Estimates, from a fitted model

compound | ML-estimated average atomic volume [Å³ per atom]
SnAg0.5Pt0.5P8 is 19.87
K2NaH4NS2O8 is 12.30
SiFeMg2H2O6 is 9.80
Ce2Te7H2O17 [P2/c] is 15.13
Fe2CdKP3O12 is 12.81
RbTlAsF7 is 16.92
As3Cl3F16 [C2/c] is 16.58
LuCuBi is 22.4